Estimates, from a fitted model

Columns: ML-estimated smallest direct gap [eV]; ML-estimated band gap [eV]; ML-estimated highest phonon frequency [wavenumbers]; ML-estimated Debye temperature [K]
Na6Zn3PbSeO9 | 3.91 3.2 722 328
B4Ni2.76Na0.24O10 | 3.28 3.1 1365 644
scandium silver sulfide ScAgS2 | 2.65 2.1 342 264
Nb4GaLaSr8O21 | 4.73 4.3 849 423
InS0.5Se0.5I (Pnma, #62) | 2.54 2.3 338 139
aluminum indium arsenide Al0.2In0.8As | 1.06 0.8 347 261
cobalt rhodium selenide CoRh2Se4 | 0.45 0.48 264 261
thallium indium selenide TlInSe3 | 1.61 1.4 234 151
BaYLiSe3 | 2.76 2.7 264 241
potassium cobalt oxide K3CoO3 | 2.21 1.2 663 267
Ba0.82Sr0.18TiO3 | 3.62 3.3 643 424
copper ruthenium oxide Cu2Ru2O7 (Fd-3m, #227) | 0.12 0.06 683 480
holmium strontium titanium oxide Ho2Sr6Ti4O17 | 4.00 3.5 783 490
Mo0.26W0.74S1.51Se0.49 (P-6m2, #187) | 1.60 1.9 456 272
nickel oxide NiO2 | 1.65 1.0 653 472
Ag2SiTe3 | 1.14 0.9 382 152
Na2PdN2 | 1.83 1.1 854 362
IrGe3P3 | 1.61 1.3 411 431
Ca0.5Sr0.5Ti0.99Mn0.01O3 | 3.78 3.2 791 574
europium silver tin telluride Eu3Ag2Sn2Te8 | 1.23 0.9 164 151
Mn6P4PbO20 | 2.03 2.0 1106 455
cesium sodium bromide Cs0.05Na1.95Br (Pnma, #62) | 2.94 2.8 197 195
Li6YHS5 | 3.88 3.6 970 398
RhSi3P3 | 1.79 1.7 513 561
NaCdSb | 0.55 0.50 163 179
Sr2BiVO6 | 3.64 2.9 840 301
AlSbBr6 | 3.30 3.0 376 119
cesium iron oxide CsFeO2 | 3.64 3.1 708 283
MgCd3Ge3Mo3S16 | 2.34 2.1 473 272
gallium indium selenide Ga1.43In0.57Se3 | 2.34 2.2 289 221
Cs2AgBiBr0.95F5.05 | 4.25 3.2 399 181